At the ML-r2SCAN meta-GGA level, Mo2WPd2 in #127 shows an absorption cross section per unit volume of a small sphere in water from 700 to 1350 nm of 3.3 μm²/μm³.
At the ML-HSE06 hybrid DFT level, SrTa3O6 in Cmmm shows a predicted band gap including spin-orbit coupling of 0.1 eV.
At the ML-r2SCAN meta-GGA level, Mg14FeRh in Amm2 shows an absorption cross section per unit volume of a small sphere in water from 700 to 1350 nm of 2.7 μm²/μm³.
At the ML-r2SCAN+rVV10 level, Rb2LiGaGe2 in #72 shows an electron effective mass mn* (density of states) of 1.1 m₀.
According to ML-r2SCAN meta-GGA, Zr6RuGe2 in P-62m has an imaginary part of the dielectric function at 633 nm of 20.
At the ML-r2SCAN meta-GGA level, Sc3NiAl8 in #164 shows a Fermi velocity vF (rms) of 4.4 ×10⁵ m/s.
At the ML-r2SCAN meta-GGA level, Pd2Ir2Zn in Immm shows an absorption cross section per unit volume of a small sphere in water from 400 to 700 nm of 11 μm²/μm³.
According to ML-r2SCAN meta-GGA, Na6YCu3AgF16 in #14 has a predicted change in band gap per unit volumetric strain of 1.4 eV.
At the ML-r2SCAN meta-GGA level, Ag2Au3Al6 in #115 shows a lowest plasma frequency ωp of 4.7 eV.
According to ML-r2SCAN+U, Zn3MnFe8O16 in #160 has a net magnetization of 0.82 T.
According to ML-r2SCAN meta-GGA, Ir4BiSb in #12 has a lowest plasma frequency ωp of 2.4 eV.
According to ML-r2SCAN + spin-orbit coupling, Rb3LaV2O8 in #164 has a magnitude of the conduction-band spin splitting of 0 meV.